Estimates for ideal, clean interfaces

Q: What does ML-predicted r²SCAN+rVV10 give for Sb$_2$Te(0001) deposited on TaGe$_2$(0001)?
A: The work of separation is 1.13 J/m2.

Task: estimate the ML-predicted r²SCAN+rVV10 result for tetragonal MoO$_2$(100) deposited on V$_3$B$_2$(201).
Answer: work of separation 3.15 J/m2

Q: What does ML-predicted r²SCAN+rVV10 give for SrGa$_4$O$_7$(100) deposited on SiSe$_2$(100)?
A: The work of separation is 0.31 J/m2.

Task: estimate the ML-predicted r²SCAN+rVV10 result for TaP(101) deposited on ZrTe(10$\bar{1}$0).
Answer: work of separation 0.71 J/m2

Q: What does ML-predicted r²SCAN+rVV10 give for NiMnSb(111) deposited on InSe(0001) [P$\bar{6}$m2] (remark: this method failed a lab check: work of separation)?
A: The work of separation is 1.41 J/m2.

Task: estimate the ML-predicted r²SCAN+rVV10 result for Ni(110) deposited on AgLaOS(001) (remark: this method failed a lab check: work of separation).
Answer: work of separation 2.33 J/m2

Q: What does ML-predicted r²SCAN+rVV10 give for Im-3m Li(110) on Pnma SrZrO3(001) (remark: this method failed a lab check: work of separation)?
A: The work of separation is 1.17 J/m2.

Task: estimate the ML-predicted r²SCAN+rVV10 result for HfRu(110) deposited on Li$_2$O(111) (remark: this method failed a lab check: work of separation).
Answer: work of separation 1.11 J/m2

Task: estimate the ML-predicted r²SCAN+rVV10 result for SrTe(100) deposited on CaZnF$_4$(001).
Answer: work of separation 0.68 J/m2

Task: estimate the ML-predicted r²SCAN+rVV10 result for Cu(110) deposited on InSe(0001) [P$\bar{6}$m2] (remark: this method failed a lab check: work of separation).
Answer: work of separation 0.93 J/m2

Q: What does ML-predicted r²SCAN+rVV10 give for Na(100) deposited on Y$_5$Si$_3$(10$\bar{1}$0)?
A: The work of separation is 0.92 J/m2.

Task: estimate the ML-predicted r²SCAN+rVV10 result for V$_3$Si(110) deposited on PdGa(110).
Answer: work of separation 4.72 J/m2